Note: every value here is a machine-learned estimate of the named method's result; none was calculated or measured. Some random noise has been added.

Note on substitutional Sn at the Si(001) face beneath a layer of Os (remark: an idealized interface): segregation energy per dopant atom with ML-predicted r2SCAN is -1.0 eV.
Based on ML-predicted r2SCAN, the segregation energy for alpha-FeSi2 (tetragonal) on Ge(001) with an interstitial Nb atom at the interface (remark: an idealized interface) is estimated at about -3.8 eV.
ML-predicted r2SCAN dopant segregation energy (best interface site relative to the semiconductor interior, negative if the interface is preferred) for the Al interstitial in the interfacial region of NbGe2/Si(110) (remark: an idealized interface): about -2.4 eV.
We consider Zr at an interstitial site where amorphous Ga0.9Al0.1O1.5 meets Si(001) (remark: an idealized interface; a learned potential made the glass), for which the ML-predicted r2SCAN dopant segregation energy (positive if the dopant prefers the semiconductor interior to every interface site) is -2.23 eV.
With exchange and correlation described by ML-predicted r2SCAN, the minimum segregation energy (interface minus semiconductor interior, at the most favourable site) for the NbGe2/Ge(110) heterointerface hosting Te on the Ge sublattice (remark: an idealized interface) is -2.7 eV.
Here the segregation energy (negative when the best interface site is more stable than a site inside the semiconductor) for one Ni atom in an interstitial position placed at the Lu5Si3-on-Si(001) interface (remark: an idealized interface) is given by ML-predicted r2SCAN as -1.8 eV.
The short answer is that the ML-predicted r2SCAN segregation energy per dopant atom for one Ru atom in an interstitial position at an interface site in the GdSi/Si(110) stack (remark: an idealized interface) is -3.1 eV.
Q: What is the ML-predicted r2SCAN segregation energy (negative when the best interface site is more stable than a site inside the semiconductor) for La on SiGe(110) with a single H interstitial at the interface (remark: an idealized interface)? A: -1.5 eV.
For a substitutional C atom at the junction of NiSi2 and SiGe(001) (remark: an idealized interface), we find the ML-predicted r2SCAN interface segregation energy (referenced to the dopant inside the semiconductor, negative if the best interface site attracts it) to be 0.1 eV.
For the interface segregation energy (referenced to the dopant inside the semiconductor, negative if the best interface site attracts it) for one Cu atom in an interstitial position in the interfacial region of amorphous Ga0.7La0.3O1.5/Si(001) (remark: an idealized interface; a learned potential made the glass), the ML-predicted r2SCAN value is about -1.00 eV.
Q: What is the ML-predicted r2SCAN bulk-to-interface transfer energy (dopant energy at the best interface site minus that in the semiconductor) for one Mo atom in an interstitial position at the interface between RuO2 (rutile type) and Si(110) (remark: an idealized interface)? A: 0.1 eV.
The segregation energy (negative when the best interface site is more stable than a site inside the semiconductor) that ML-predicted r2SCAN assigns to As on the Si sublattice at an interface site in the Ba (bcc)/Si(001) stack (remark: an idealized interface) is -1.13 eV.
The short answer is that the ML-predicted r2SCAN dopant segregation energy (best interface site relative to the semiconductor interior, negative if the interface is preferred) for the Nb/Si(110) interface with one Zn atom in an interstitial position (remark: an idealized interface) is -1.92 eV.
We consider one Zn atom in place of a host Si atom at the boundary between Si(111) and a film of Mo3Ga (remark: an idealized interface), for which the ML-predicted r2SCAN minimum segregation energy (interface minus semiconductor interior, at the most favourable site) is -1.55 eV.
If you need the interface segregation energy for B at a site normally held by Si at the plane of contact between V and SiGe(110) (remark: an idealized interface), ML-predicted r2SCAN gives -0.6 eV.
What does ML-predicted r2SCAN give for the segregation energy (negative when the best interface site is more stable than a site inside the semiconductor) of interstitial N at the boundary between Ge(001) and a film of HfGe2 (remark: an idealized interface)? -2.96 eV.
